# Output of a DFT surrogate for real and hypothetical materials (not first-principles results)

| formula | symmetry | case | functional | remark | result |
|---|---|---|---|---|---|
| GaRe₂Sc (210) | Fm3̄m | - | ML-DFT (r2SCAN) | - | work function 3.7 eV |
| Na(110)–GeO₂(110) (rutile type) interface | - | - | ML-r2SCAN+rVV10 with HSE06 band edges | - | electron barrier 0.2 eV |
| Ir₄Sb₁₂Sn (110) | Im3̄ | - | ML-RPBE | - | adsorption energy of O by RPBE 0.8 eV |
| glassy Si₀.₇Sr₀.₁₇Mg₀.₀₇Ta₀.₀₆O₁.₇₉ | - | - | ML-hybrid DFT (HSE06) | a learned potential made the glass | estimated gap with tail states 5.4 eV |
| Ag₂MgO₄Si | I4̄ | - | ML-DFT (r2SCAN) | - | hole mass 5 m_e |
| I41/a SrZnF4(001) on Cmc21 Ca3Ti2O7(100) | - | - | ML-r2SCAN+rVV10 with HSE06 band edges | - | valence offset (film less substrate) -2.7 eV |
| GaSi₃Ti₂ | Pmma | - | ML-DFT (r2SCAN) | - | formation energy -0.5 eV/atom |
| monolayer WSe2 on Sb(0001) | - | - | ML-r2SCAN+rVV10 | - | unrelaxed work of separation 0.3 J/m² |
| YTaO4 | C2/c | (11-1) surface, from the bulk band edges | ML-hybrid DFT (HSE06) | - | ionization potential 6.4 eV |
| Ag₃AlAu₂ (112̄0) | R32 | - | ML-DFT (r2SCAN) | - | surface energy 1.0 J/m2 |
| Al₈As₂GeP₈Zn | C2/c | temperature: 300 | ML-r2SCAN+rVV10 | - | mean lattice thermal conductivity with one isotope of each element at 300 K by the Boltzmann equation in r2SCAN 24 W/(m K) |
| AgBi₂Y (001) | P4/nmm | - | ML-r2SCAN+rVV10 | - | work function 4.5 eV |